{"compound": "PtS (100) [P42/mmc] covered by Ba2In2O5 (100) [Ima2], coincidence cell 2", "method": "ML-r2SCAN+rVV10 with HSE06 band edges", "barrier height for holes going from Ba2In2O5 to PtS [eV]": -0.30}
{"compound": "P2/c NiWO4(010) on Aea2 Si2CN4(100)", "method": "ML-r2SCAN+rVV10 with HSE06 band edges", "barrier height for holes going from NiWO4 to Si2CN4 [eV]": -1.02}
{"compound": "C2/c Bi2Se3O10(100) on P63mc ZnO(11-20)", "method": "ML-r2SCAN+rVV10 with HSE06 band edges", "barrier height for holes going from Bi2Se3O10 to ZnO [eV]": -1.04}
{"compound": "P-4m2 Si3Ge(112) [diamond structure (110)] on I4/mmm KAgO(110)", "method": "ML-r2SCAN+rVV10 with HSE06 band edges", "barrier height for holes going from Si3Ge to KAgO [eV]": 1.91}
{"compound": "Cu3PSe4 (010) [Pmn21] covered by BiScO3 (010) [Cc]", "method": "ML-r2SCAN+rVV10 with HSE06 band edges", "barrier height for holes going from BiScO3 to Cu3PSe4 [eV]": -2.16}
{"compound": "R-3m RbPrSe2(0001) on P63mc CdS(10-10)", "method": "ML-r2SCAN+rVV10 with HSE06 band edges", "remark": "4f levels left out", "barrier height for holes going from RbPrSe2 to CdS [eV]": 2.42}
{"compound": "P-3m1 MgCl2(0001) on Pa-3 SrN2O6(100)", "method": "ML-r2SCAN+rVV10 with HSE06 band edges", "barrier height for holes going from MgCl2 to SrN2O6 [eV]": 0.76}
{"compound": "BAs (110) [F-43m] covered by InNbO4 (110) [P2/c]", "method": "ML-r2SCAN+rVV10 with HSE06 band edges", "barrier height for holes going from InNbO4 to BAs [eV]": -3.70}